ML estimates.

compound & symmetry & functional & result \\
\hline
Pd3Ni4Al7 & C2/m & ML-r²SCAN & absorptive part of the interband relative permittivity at 1.5 eV 10 \\
BiTeSe & Pmmm & ML-r²SCAN & vibrational zero-point energy 17 meV per atom \\